Rough figures, taken from calculations and perturbed at random

compound & symmetry & case & method & result \\
\hline
polar orthorhombic HfO2 & - & Ta occupying one Hf site and Al at a site normally held by Hf side by side & approximate HSE06 & binding energy of the neutral pair 3.83 eV \\
4H-SiC & P63mc & F at a C site paired with Ga at a Si site & approximate HSE06 & binding energy of the 0 complex 1.85 eV \\